Estimates for ideal, clean interfaces

Compound	Method	Remark	Result
I4/mcm Fe2B(101) on P4/mbm Nb3Si2(100)	ML-predicted r2SCAN+rVV10	-	work per unit area to separate the interface into two free surfaces 4 J/m^2
Im-3m Mo(100) on P63/mmc Ho(0001)	ML-predicted r2SCAN+rVV10	-	work per unit area to separate the interface into two free surfaces 3.8 J/m^2
hexagonal RhTe(10-11)/orthorhombic V$_6$Si$_5$(010)	ML-predicted r2SCAN+rVV10	-	work per unit area to separate the interface into two free surfaces 3.3 J/m^2
hexagonal Sm(0001)/orthorhombic TcP$_3$(100)	ML-predicted r2SCAN+rVV10	this method failed a lab check: work of separation	work per unit area to separate the interface into two free surfaces 3 J/m^2
cubic TmAu(110)/hexagonal HfB$_2$(10-11)	ML-predicted r2SCAN+rVV10	-	work per unit area to separate the interface into two free surfaces 2.8 J/m^2
Ti(0001) on CdF2(111) (fluorite structure)	ML-predicted r2SCAN+rVV10	this method failed a lab check: a work of adhesion's change between two substrates	reversible work per unit area to separate the interface into two free surfaces 3.2 J/m^2
tetragonal Ta$_2$B(211)/cubic Al(110)	ML-predicted r2SCAN+rVV10	-	work per unit area to separate the interface into two free surfaces 3.5 J/m^2
cubic SmRh(111)/cubic ZnTe(110)	ML-predicted r2SCAN+rVV10	this method failed a lab check: work of separation	work per unit area to separate the interface into two free surfaces 1.8 J/m^2
cubic ErMg(110)/tetragonal TiAlN$_2$(001) [rock salt (100)]	ML-predicted r2SCAN+rVV10	-	work per unit area to separate the interface into two free surfaces 2.3 J/m^2
P4132 Ta3Al2C(100) on Pnma Ru2Si(010)	ML-predicted r2SCAN+rVV10	-	work per unit area to separate the interface into two free surfaces 4.4 J/m^2
hexagonal ThIr$_5$(0001)/cubic LaH$_2$(111)	ML-predicted r2SCAN+rVV10	-	work per unit area to separate the interface into two free surfaces 3.8 J/m^2
orthorhombic Cr$_3$C(010)/orthorhombic InI(001)	ML-predicted r2SCAN+rVV10	this method failed a lab check: work of separation	work per unit area to separate the interface into two free surfaces 1.8 J/m^2
hexagonal Mg(10-10)/trigonal SrSb$_2$O$_6$(11-20)	ML-predicted r2SCAN+rVV10	this method failed a lab check: work of separation	work per unit area to separate the interface into two free surfaces 3.3 J/m^2
orthorhombic ZrSi(111)/tetragonal WB(001)	ML-predicted r2SCAN+rVV10	-	work per unit area to separate the interface into two free surfaces 3.4 J/m^2
cubic PbTe(100)/tetragonal ZnP$_2$(001)	ML-predicted r2SCAN+rVV10	-	work per unit area to separate the interface into two free surfaces 0.4 J/m^2
tetragonal MnAl(001)/orthorhombic PdGe(011)	ML-predicted r2SCAN+rVV10	-	work per unit area to separate the interface into two free surfaces 2.7 J/m^2
monoclinic MgWO$_4$(010)/rhombohedral MgCN$_2$(01-12)	ML-predicted r2SCAN+rVV10	-	work per unit area to separate the interface into two free surfaces 1 J/m^2
hexagonal Cr$_2$AlC(0001)/trigonal Ba$_5$Nb$_4$O$_{15}$(0001)	ML-predicted r2SCAN+rVV10	this method failed a lab check: work of separation	work per unit area to separate the interface into two free surfaces 0.6 J/m^2
cubic NdCd(100)/hexagonal Zr(10-10)	ML-predicted r2SCAN+rVV10	-	work per unit area to separate the interface into two free surfaces 2.5 J/m^2
hexagonal ZrTe(10-10)/orthorhombic InI(111)	ML-predicted r2SCAN+rVV10	this method failed a lab check: work of separation	work per unit area to separate the interface into two free surfaces 0.3 J/m^2
hexagonal LaGa$_2$(10-11)/rhombohedral PtTe(0001)	ML-predicted r2SCAN+rVV10	-	work per unit area to separate the interface into two free surfaces 1.1 J/m^2
cubic PtSn$_2$(111)/orthorhombic BaCO$_3$(100)	ML-predicted r2SCAN+rVV10	this method failed a lab check: work of separation	work per unit area to separate the interface into two free surfaces 0.4 J/m^2
MoB$_2$(10−14)–Pt(111) interface	ML-predicted r2SCAN+rVV10	this method has passed no lab check, and failed one on pairs that react	reversible work per unit area to separate the interface into two free surfaces 4 J/m^2
cubic Au(111)/monoclinic TaSb$_2$(20-1)	ML-predicted r2SCAN+rVV10	-	work per unit area to separate the interface into two free surfaces 1.6 J/m^2